{"formula": "yttrium aluminum arsenide YAlAs2", "sg": "I-42d", "xc": "ML-HSE06+D3", "ρ [g/cm³]": 4.75}
{"formula": "Ti2ON2", "sg": "I4mm", "xc": "ML-r2SCAN", "effective mass of holes in the a–b plane [mₑ]": 0.57}
{"formula": "ZrRhIn", "sg": "P-62m", "xc": "ML-r2SCAN", "real part of the dielectric function at 633 nm": 13.1}
{"formula": "calcium zirconium nitride Ca2Zr3N4", "sg": "P-3m1", "xc": "ML-PBEsol", "net spin moment [Bohr magnetons per atom]": 0.001}
{"formula": "Zn3TeS2", "sg": "Cc", "xc": "ML-r2SCAN+rVV10 and r2SCAN", "maximum g33 over all directions [mV m/N]": 6}
{"formula": "Ti6RuGa intermetallic", "sg": "Pm-3", "xc": "ML-r2SCAN", "inverse volume compressibility [GPa]": 136}
{"formula": "Sc3Bi intermetallic", "sg": "P21/m", "xc": "ML-r2SCAN", "E_coh (SOC) [eV/atom]": 3.84}
{"formula": "CaPd2Bi2 intermetallic", "sg": "P21/m", "xc": "ML-r2SCAN", "N(EF) [per eV per atom]": 0.422}
{"formula": "scandium magnesium antimonide ScMgSb", "sg": "Pnma", "xc": "ML-r2SCAN", "visible light transmittance of a 10 nm film [%]": 30.0}
{"formula": "GeCo7", "sg": "Cmmm", "xc": "ML-r2SCAN", "imaginary part of the interband dielectric function at 1.5 eV": 27.3}
{"formula": "Ir6Mg5Ga", "sg": "Immm", "xc": "ML-r2SCAN", "imaginary part of the interband dielectric function at 3 eV": 10.2}
{"formula": "Sr2AsTe", "sg": "Cmcm", "xc": "ML-r2SCAN+rVV10", "absorption cross section per unit volume of a small sphere in water from 700 to 1350 nm [μm²/μm³]": 2.80}